Estimated by a model fitted to DFT

ML-r2SCAN+rVV10 run on Mn5Ge3 (10-10)/Y2Ti2O7 (110) (remark: this method failed a lab check: work of separation) finished: work of separation per unit area = 0.93 J/m2
ML-r2SCAN+rVV10 run on Nb2GaC (10-10)/NiF2 (110) (remark: this method failed a lab check: work of separation) finished: work of separation per unit area = 1.2 J/m2
ML-r2SCAN+rVV10 run on P63/mmc Ti2AlC(0001) on R-3m MgCN2(11-20) (remark: this method failed a lab check: work of separation) finished: work of separation per unit area = 2.16 J/m2
ML-r2SCAN+rVV10 run on Cu (100)/CuAlSe2 (101) (remark: this method failed a lab check: work of separation) finished: work of separation per unit area = 1.48 J/m2
ML-r2SCAN+rVV10 run on Na2PtO2 (011)/Ba2OTe (001) finished: work of separation per unit area = 0.69 J/m2
ML-r2SCAN+rVV10 run on Ni3Sn4 (100)/BiOF (001) (remark: this method failed a lab check: work of separation) finished: work of separation per unit area = 0.78 J/m2
ML-r2SCAN+rVV10 run on CuAu (101)/Re-terminated ReB2 (0001) (remark: this method has passed no lab check, and failed one on pairs that react) finished: interface separation energy = 3.74 J/m2
ML-r2SCAN+rVV10 run on ZnO (10-10)/MgCN2 (01-12) finished: work of separation per unit area = 1.5 J/m2
ML-r2SCAN+rVV10 run on P63/mmc Hf(10-11) on Cmce CoGe2(110) finished: work of separation per unit area = 4.3 J/m2
ML-r2SCAN+rVV10 run on P-31m CdAs2O6(10-12) on Fm-3m BaTe(100) finished: work of separation per unit area = 1.19 J/m2
ML-r2SCAN+rVV10 run on HfSi2 (021)/YScO3 (100) (remark: this method failed a lab check: work of separation) finished: work of separation per unit area = 1.31 J/m2
ML-r2SCAN+rVV10 run on Ni3Si (100)/VB (010) finished: work of separation per unit area = 6.14 J/m2